# Output of a DFT surrogate for materials that may not exist (not calculations)

When Zn0.1875Mg0.8125S/Si0.0625Ge0.9375 on AlAs0.3125P0.6875(110) is calculated with ML-HSE06 with spin–orbit coupling (remark: this method failed a lab check), the hole barrier from the first layer into the second is -2.49 eV. We ran ML-HSE06 with spin–orbit coupling on the In$_{x}$Al$_{1-x}$P (x = 0.125)/Al$_{0.625}$Ga$_{0.375}$As$_{0.6875}$P$_{0.3125}$ heterojunction on AlAs$_{0.1875}$P$_{0.8125}$(001) (remark: this method failed a lab check) and found that its hole barrier from the first layer into the second is -0.60 eV. We ran ML-HSE06 with spin–orbit coupling on AlP/ZnS0.3125Se0.625Te0.0625 on GaAs(110) (remark: this method failed a lab check) and found that its hole barrier from the first layer into the second is 0.11 eV. We ran ML-HSE06 with spin–orbit coupling on the InAs$_{1-x}$P$_{x}$ (x = 0.0625)/In$_{0.25}$Al$_{0.75}$As$_{0.875}$P$_{0.125}$ heterojunction on InP(001) (remark: this method failed a lab check) and found that its hole barrier from the first layer into the second is 0.44 eV. When AlAs0.75Sb0.25/Si0.125Ge0.875 on InP(001) is calculated with ML-HSE06 with spin–orbit coupling (remark: this method failed a lab check), the hole barrier from the first layer into the second is -0.84 eV. When the In$_{x}$Ga$_{1-x}$As (x = 0.1875)/GaSb heterojunction on GaSb(001) is calculated with ML-HSE06 with spin–orbit coupling (remark: this method failed a lab check), the hole barrier from the first layer into the second is -0.28 eV. When the In$_{0.5}$Al$_{0.0625}$Ga$_{0.4375}$As/In$_{0.0625}$Al$_{0.625}$Ga$_{0.3125}$As heterojunction on GaAs(001) is calculated with ML-HSE06 with spin–orbit coupling (remark: this method failed a lab check), the hole barrier from the first layer into the second is 0.46 eV. We ran ML-HSE06 with spin–orbit coupling on the In$_{0.375}$Ga$_{0.625}$As$_{0.8125}$Sb$_{0.1875}$/In$_{0.1875}$Ga$_{0.8125}$As$_{0.1875}$Sb$_{0.8125}$ heterojunction on GaSb(001) (remark: this method failed a lab check) and found that its hole barrier from the first layer into the second is -0.19 eV. When the Hg$_{0.6875}$Zn$_{0.3125}$Se$_{0.125}$Te$_{0.875}$/Al$_{0.8125}$Ga$_{0.1875}$As$_{0.125}$Sb$_{0.875}$ heterojunction on Hg$_{0.3125}$Mg$_{0.6875}$Te(001) is calculated with ML-HSE06 with spin–orbit coupling (remark: this method failed a lab check), the hole barrier from the first layer into the second is -0.08 eV. We ran ML-HSE06 with spin–orbit coupling on the Al$_{x}$Ga$_{1-x}$As (x = 0.6875)/In$_{0.5625}$Ga$_{0.4375}$As$_{0.3125}$P$_{0.6875}$ heterojunction on AlP(001) (remark: this method failed a lab check) and found that its hole barrier from the first layer into the second is -0.17 eV. When the Al$_{0.375}$Ga$_{0.625}$As$_{0.5625}$Sb$_{0.4375}$/In$_{0.8125}$Al$_{0.1875}$As$_{0.5}$P$_{0.5}$ heterojunction on InP(001) is calculated with ML-HSE06 with spin–orbit coupling (remark: this method failed a lab check), the hole barrier from the first layer into the second is 0.49 eV. We ran ML-HSE06 with spin–orbit coupling on In0.375Ga0.625As0.75P0.25/In0.3125Al0.6875As0.375Sb0.625 on InP(001) (remark: this method failed a lab check) and found that its hole barrier from the first layer into the second is -0.37 eV. We ran ML-HSE06 with spin–orbit coupling on the Si$_{1-x}$Ge$_{x}$ (x = 0.84375)/Ge heterojunction on Si$_{0.75}$Ge$_{0.25}$(110) (remark: this method failed a lab check) and found that its hole barrier from the first layer into the second is -0.18 eV. We ran ML-HSE06 with spin–orbit coupling on the Al$_{0.8125}$Ga$_{0.1875}$As$_{0.0625}$Sb$_{0.9375}$/MgSe$_{1-x}$Te$_{x}$ (x = 0.75) heterojunction on GaSb(001) (remark: this method failed a lab check) and found that its hole barrier from the first layer into the second is 1.28 eV. When the Al$_{x}$Ga$_{1-x}$As (x = 0.125)/InAs heterojunction on InP(001) is calculated with ML-HSE06 with spin–orbit coupling (remark: this method failed a lab check), the hole barrier from the first layer into the second is -0.05 eV. We ran ML-HSE06 with spin–orbit coupling on the Al$_{0.25}$Ga$_{0.75}$As$_{0.75}$Sb$_{0.25}$/Al$_{0.4375}$Ga$_{0.5625}$As$_{0.4375}$Sb$_{0.5625}$ heterojunction on InP(001) (remark: this method failed a lab check) and found that its hole barrier from the first layer into the second is -0.07 eV. We ran ML-HSE06 with spin–orbit coupling on the Al$_{0.125}$Ga$_{0.875}$As$_{0.875}$Sb$_{0.125}$/AlP heterojunction on GaAs(001) (remark: this method failed a lab check) and found that its hole barrier from the first layer into the second is 1.09 eV. We ran ML-HSE06 with spin–orbit coupling on Hg0.6875Zn0.3125S0.0625Te0.9375/In0.875Ga0.125Sb on CdTe(001) (remark: this method failed a lab check) and found that its hole barrier from the first layer into the second is -0.22 eV. When the Zn$_{x}$Mg$_{1-x}$Se (x = 0.5)/AlAs heterojunction on GaAs(001) is calculated with ML-HSE06 with spin–orbit coupling (remark: this method failed a lab check), the hole barrier from the first layer into the second is -0.89 eV. When the In$_{0.375}$Al$_{0.375}$Ga$_{0.25}$As$_{0.625}$P$_{0.375}$/In$_{0.25}$Ga$_{0.75}$As$_{0.625}$Sb$_{0.375}$ heterojunction on InP(001) is calculated with ML-HSE06 with spin–orbit coupling (remark: this method failed a lab check), the hole barrier from the first layer into the second is -0.62 eV. We ran ML-HSE06 with spin–orbit coupling on the In$_{0.8125}$Ga$_{0.1875}$As$_{0.0625}$P$_{0.9375}$/In$_{x}$Al$_{1-x}$As (x = 0.5) heterojunction on In$_{0.375}$Al$_{0.625}$As(001) (remark: this method failed a lab check) and found that its hole barrier from the first layer into the second is -0.16 eV. We ran ML-HSE06 with spin–orbit coupling on the CdSe$_{1-x}$Te$_{x}$ (x = 0.0625)/In$_{0.3125}$Al$_{0.6875}$As$_{0.75}$Sb$_{0.25}$ heterojunction on InP(001) (remark: this method failed a lab check) and found that its hole barrier from the first layer into the second is -0.65 eV. When In0.25Ga0.75As0.875Sb0.125/Al0.8125Ga0.1875As on InP(001) is calculated with ML-HSE06 with spin–orbit coupling (remark: this method failed a lab check), the hole barrier from the first layer into the second is 0.47 eV. We ran ML-HSE06 with spin–orbit coupling on the Zn$_{0.1875}$Cd$_{0.125}$Mg$_{0.6875}$Se/In$_{0.125}$Al$_{0.875}$As$_{0.125}$Sb$_{0.875}$ heterojunction on In$_{0.6875}$Al$_{0.3125}$As(001) (remark: this method failed a lab check) and found that its hole barrier from the first layer into the second is -1.95 eV. When the Al$_{x}$Ga$_{1-x}$Sb (x = 0.9375)/AlAs heterojunction on In$_{0.75}$Al$_{0.25}$P(001) is calculated with ML-HSE06 with spin–orbit coupling (remark: this method failed a lab check), the hole barrier from the first layer into the second is 1.11 eV. When the In$_{0.3125}$Ga$_{0.6875}$As$_{0.25}$Sb$_{0.75}$/In$_{0.4375}$Al$_{0.5625}$As$_{0.875}$Sb$_{0.125}$ heterojunction on GaAs(001) is calculated with ML-HSE06 with spin–orbit coupling (remark: this method failed a lab check), the hole barrier from the first layer into the second is 0.96 eV. We ran ML-HSE06 with spin–orbit coupling on the In$_{0.125}$Al$_{0.125}$Ga$_{0.75}$Sb/In$_{0.625}$Al$_{0.25}$Ga$_{0.125}$As$_{0.6875}$Sb$_{0.3125}$ heterojunction on GaSb(001) (remark: this method failed a lab check) and found that its hole barrier from the first layer into the second is 0.42 eV. We ran ML-HSE06 with spin–orbit coupling on the Al$_{x}$Ga$_{1-x}$As (x = 0.5)/Al$_{0.6875}$Ga$_{0.3125}$As$_{0.6875}$Sb$_{0.3125}$ heterojunction on GaAs(110) (remark: this method failed a lab check) and found that its hole barrier from the first layer into the second is -0.49 eV. When the InP/Zn$_{0.25}$Cd$_{0.3125}$Mg$_{0.4375}$S$_{0.75}$Se$_{0.25}$ heterojunction on InP(001) is calculated with ML-HSE06 with spin–orbit coupling (remark: this method failed a lab check), the hole barrier from the first layer into the second is 1.00 eV. We ran ML-HSE06 with spin–orbit coupling on the In$_{x}$Ga$_{1-x}$Sb (x = 0.1875)/In$_{0.125}$Al$_{0.875}$As$_{0.125}$Sb$_{0.875}$ heterojunction on InP$_{0.6875}$Sb$_{0.3125}$(001) (remark: this method failed a lab check) and found that its hole barrier from the first layer into the second is 0.50 eV. When the In$_{0.1875}$Al$_{0.25}$Ga$_{0.5625}$As$_{0.3125}$Sb$_{0.6875}$/In$_{x}$Ga$_{1-x}$As (x = 0.6875) heterojunction on GaAs$_{0.25}$Sb$_{0.75}$(001) is calculated with ML-HSE06 with spin–orbit coupling (remark: this method failed a lab check), the hole barrier from the first layer into the second is 0.40 eV. We ran ML-HSE06 with spin–orbit coupling on the GaAs$_{1-x}$Sb$_{x}$ (x = 0.75)/InP heterojunction on AlAs$_{0.9375}$Sb$_{0.0625}$(110) (remark: this method failed a lab check) and found that its hole barrier from the first layer into the second is 1.13 eV.